Machine-learning estimates, not calculations

crystal	functional	remark	work of separation [J/m²]
tetragonal PbTiO$_3$(100) on top of rhombohedral Ba$_2$NF(10$\bar{1}$4)	ML-r²SCAN+rVV10	-	3.04
P63/mmc Er(0001) on R-3m B6As(0001)	ML-r²SCAN+rVV10	this method failed a lab check: work of separation	3.83
cubic TbHg(110) on top of cubic AlP(110)	ML-r²SCAN+rVV10	this method failed a lab check: work of separation	1.95
hexagonal Pt$_2$B(0001) on top of TiO$_2$(101) (I4$_1$/amd)	ML-r²SCAN+rVV10	this method failed a lab check: work of separation	1.01
Pm-3m PrMg(100) on Pnma Fe3C(110)	ML-r²SCAN+rVV10	-	2.82
monoclinic Sr$_2$Ru$_3$O$_{10}$(100) on top of orthorhombic Ca$_3$SiO(110)	ML-r²SCAN+rVV10	this method failed a lab check: work of separation	3.21
orthorhombic TiGe$_2$(111) on top of hexagonal TiB$_2$(10$\bar{1}$1)	ML-r²SCAN+rVV10	-	2.55
R-3m Ti5Al2C3(0001) on Pnma LaGaO3(100)	ML-r²SCAN+rVV10	this method failed a lab check: work of separation	3.62